Estimates, from a fitted model

Columns: ML-estimated θ_D [kelvin]; ML-estimated bulk modulus [GPa]; ML-estimated melting temperature [K]; ML-estimated thermal conductivity [W/(m K)]; ML-estimated formation enthalpy [eV atom⁻¹]
Ba3 Ge1 O6 Zn1 | 320, 88, 1700, 1.44, -2.6
Ba0.03Eu0.97Te | 186, 39.5, 1900, 2.08, -2.0
Na1 O4 Ta1 | 321, 64, 1100, 1.87, -2.3
Au1 Ir2 Sb9 | 242, 101, 1200, 2.95, -0.29
Bi14 Ni3 | 117, 42.0, 580, 10.8, 0.00
Mn1 P1 Sb1 | 379, 83, 1100, 3.66, -0.25
Ta₀.₉₁Zr₀.₀₉ | 251, 183, 2900, 30.3, -0.03
Ti5AlIn2 | 355, 108, 1600, 3.72, -0.28
Fe₀.₉V₀.₁Se₀.₉₆₃ | 217, 38.9, 1200, 2.79, -0.41
As2 Ba1 Mn1 Ru1 | 262, 64, 1600, 4.27, -0.71
Ge3 In1 Ni1 | 277, 89, 850, 29.9, -0.16
Hf2 O7 Sm2 | 459, 175, 2600, 1.96, -3.8
TbNi2Sb2 | 261, 99, 1600, 18.6, -0.70
Ca₀.₇Sr₀.₃Pd₃P | 235, 114, 1500, 15.7, -0.9
Au1 Lu1 P1 | 242, 112, 1700, 2.78, -1.0
B1 Ge3 Se2 | 242, 30.4, 910, 7.8, -0.20